Estimates, from a fitted model

Columns: ML-estimated lattice parameter a [Å]; ML-estimated mean atomic volume [Å³]; ML-estimated incompressibility [GPa]; ML-estimated Debye θ [K]; ML-estimated energy of formation [eV/atom]
La3Fe4.58B0.42SnO14 (P321): 7.86 12.54 144 404 -2.53
LaO (Fm-3m): 5.096 17.12 130 355 -3.13
Er2MgS4 (Fd-3m): 10.99 23.9 73 276 -2.14
K2PdBr2.2Cl1.8 (P4/mmm): 6.85 31.6 13.9 163 -1.51
TaGeAlO6 (P42/mnm): 4.659 10.09 232 667 -2.80
Na4BeAs2 (R-3m): 5.022 25.2 25.2 269 -0.50
Mn3ZnN0.912O0.048 (Pm-3m): 3.980 11.94 139 428 -0.34
Na2FeNiC6N6 (Fm-3m): 8.89 14.83 41.7 366 -0.05
Na0.6Li0.4H2N (I-4): 6.036 9.56 20.9 449 -0.39
Tb3FeAlS7 (P63): 9.97 20.5 71 294 -1.85
ordered In0.25Al0.75Sb (P-43m): 6.198 30.0 53 266 -0.22
BaCo2O4 (Fd-3m): 7.28 13.18 112 341 -1.87
ErCo9Si4 (I4/mcm): 7.59 12.26 184 466 -0.48
LiLa0.15Ga0.85 (Fd-3m): 9.12 16.79 47.5 361 -0.38
BaAu2ZnS5 (I4/mcm): 7.84 23.5 38.2 191 -0.75
Hf0.34Ta0.66 (Im-3m): 3.565 19.63 145 181 -0.05
YbCuSb2 (P4/nmm): 4.170 22.4 69 198 -0.63
calcium metaplumbate (R3c): 5.625 13.71 126 378 -1.98
Nd4CdMn (F-43m): 12.18 29.0 44.3 174 -0.17
Ni0.72Fe0.28Al2S4 (Fd-3m): 9.83 17.63 80 409 -1.11
Cs2PtO2 (P-3m1): 5.187 22.5 48.2 185 -1.21
CsBe4As3 (P4/mmm): 3.832 18.55 49.1 359 -0.38
Ce0.2Eu0.8GePO (P4/nmm): 5.324 19.46 68 286 -1.71
Ba2YVO6 (Fm-3m): 8.76 14.94 122 442 -3.29
SrRuGe3 (I4mm): 4.667 20.1 80 275 -0.48
Tl2Pd0.96Rh0.04 (I4/mcm): 7.54 21.5 69 151 -0.19
Ga2Ge2O7 (Fd-3m): 9.25 9.55 248 619 -2.06
Nd4MgCo (F-43m): 14.23 28.2 44.5 181 -0.14
ScCo3Ga2 (P6/mmm): 5.550 13.92 151 443 -0.44
Ce0.1Nd0.9B5.46 (Pm-3m): 4.207 10.20 170 673 -0.51
Hf0.38Nb0.62Si0.82 (Fm-3m): 7.38 16.13 178 447 -0.82
Y4PtSn (F-43m): 10.32 26.7 69 226 -0.83